Surrogate-model predictions

ML-r2SCAN+rVV10 gives LaMg₂(111)/Y₂C(0001) a work of separation of 1.87 J m⁻². ML-r2SCAN+rVV10 predicts that Mo₅Ge₃(101)/Os(0001) has a work of separation of 4.9 J m⁻². ML-r2SCAN+rVV10 gives SrTl(110)/ZrGeO₄(001) (remark: this method failed a lab check: work of separation) a work of separation of 0.95 J m⁻². ML-r2SCAN+rVV10 gives Nb₂GaC(0001)/LaRu₂(111) a work of separation of 3.21 J m⁻².